Estimated by a model fitted to DFT

crystal	system	functional	remark	transition level above valence band (-1/-3) [eV]
monoclinic HfO₂	Ba atom occupying a Hf lattice site neighboring an As atom occupying an O lattice site	ML-HSE06	shallow levels aren't counted	3.31